Machine-learning estimates, not calculations

{"compound": "ZrSi2 (021)/HfC (100) interface", "method": "ML-r2SCAN+rVV10", "work of separation [J/m²]": 2.16}
{"compound": "Zr2Si (101)/Ta5B6 (010) interface", "method": "ML-r2SCAN+rVV10", "work of separation [J/m²]": 4.16}
{"compound": "I4/mcm Ni2B(211) on P42/mnm MoO2(100)", "method": "ML-r2SCAN+rVV10", "work of separation [J/m²]": 1.45}
{"compound": "Pnma Ni3B(010) on Pm-3m Ni3Ge(111)", "method": "ML-r2SCAN+rVV10", "work of separation [J/m²]": 4.52}
{"compound": "Li (111)/TaSi2 (0001) interface", "method": "ML-r2SCAN+rVV10", "work of separation [J/m²]": 2.17}
{"compound": "Pm-3m MgAg(110) on I4/mmm WSi2(001)", "method": "ML-r2SCAN+rVV10", "work of separation [J/m²]": 2.45}
{"compound": "Sc3InN (111)/MoSi2 (101) interface", "method": "ML-r2SCAN+rVV10", "work of separation [J/m²]": 3.26}
{"compound": "P21/m HfSe3(001) on Cmcm BaPdS2(110)", "method": "ML-r2SCAN+rVV10", "work of separation [J/m²]": 0.4}
{"compound": "TaN (10-10) (P-6m2)/Zr3Te (100) interface", "method": "ML-r2SCAN+rVV10", "work of separation [J/m²]": 2.55}
{"compound": "F-43m ZnTe(110) on Pnma LaLuO3(001)", "method": "ML-r2SCAN+rVV10", "work of separation [J/m²]": 1.18}
{"compound": "Im-3m Fe(110) on R-3m RbSmO2(0001)", "method": "ML-r2SCAN+rVV10", "remark": "this method failed a lab check: work of separation", "work of separation [J/m²]": 0.47}
{"compound": "cubic TaN (100)/TmAu (100) interface", "method": "ML-r2SCAN+rVV10", "work of separation [J/m²]": 2.62}
{"compound": "Fm-3m Ir(110) on P213 RhSi(111)", "method": "ML-r2SCAN+rVV10", "work of separation [J/m²]": 4.53}
{"compound": "TiAl3 (101)/LaCuO2 (11-20) interface", "method": "ML-r2SCAN+rVV10", "remark": "this method failed a lab check: work of separation", "work of separation [J/m²]": 1.64}
{"compound": "BaNiF6 (10-10)/Zr3GeO8 (001) interface", "method": "ML-r2SCAN+rVV10", "work of separation [J/m²]": 0.55}
{"compound": "MnPt (101)/SrMg2Bi2 (0001) interface", "method": "ML-r2SCAN+rVV10", "remark": "this method failed a lab check: work of separation", "work of separation [J/m²]": 1.56}
{"compound": "K3AuO (100)/LiBr (100) interface", "method": "ML-r2SCAN+rVV10", "work of separation [J/m²]": 0.3}
{"compound": "Fm-3m Al(110) on P63/mmc CaIn2P2(0001)", "method": "ML-r2SCAN+rVV10", "remark": "this method failed a lab check: work of separation", "work of separation [J/m²]": 1.58}
{"compound": "SrRuO3 (010)/YN (100) interface", "method": "ML-r2SCAN+rVV10", "remark": "this method failed a lab check: work of separation", "work of separation [J/m²]": 1.8}
{"compound": "Co2MnGa (100)/SmSI (0001) interface", "method": "ML-r2SCAN+rVV10", "remark": "this method failed a lab check: work of separation", "work of separation [J/m²]": 0.64}
{"compound": "tetragonal MoO2 (100)/TaSb2 (001) interface", "method": "ML-r2SCAN+rVV10", "work of separation [J/m²]": 2.5}
{"compound": "Fd-3m Ti2C(100) on Pnma TiB(001)", "method": "ML-r2SCAN+rVV10", "work of separation [J/m²]": 6.23}
{"compound": "Fm-3m Rb2Se(110) on I-42d CuGaSe2(110)", "method": "ML-r2SCAN+rVV10", "work of separation [J/m²]": 0.71}
{"compound": "Y2C (0001)/Ni (111) interface", "method": "ML-r2SCAN+rVV10", "work of separation [J/m²]": 3.69}